Estimates, from a fitted model

Table. ML-estimated Vickers hardness [GPa].
SeF4 is 1.07
Ti2Nb is 2.92
Y0.82Er0.18Fe2 is 5.2
Pt0.92Rh0.08 is 0.88
ErGe6W6 is 8.4
Pt2.359Ir0.012Fe0.64Ni0.962Co0.027 is 2.84
ZrNiB2 (Pnma) is 20.5
CaInSb2F15 is 1.94